Machine-learning estimates, not calculations

Calculations on Nb at a B site paired with an O atom occupying a N site in bulk hexagonal BN with ML-HSE06 (remark: shallow levels aren't counted) yield a ε(0/-1) − E_V of 3.97 eV.
Calculations on a complex of substitutional Si on the Ti site and the F_O substitutional defect at nearest-neighbour separation in anatase TiO2 with surrogate HSE06 (remark: shallow levels aren't counted) yield a +2/+1 thermodynamic level (from VBM) of 0.56 eV.